At the ML-r²SCAN+rVV10 level, the TiAl (101)–LaPO₄ (001) interface (remark: this method failed a lab check) shows an ideal work of separation (W_sep) of 1.03 J m-2.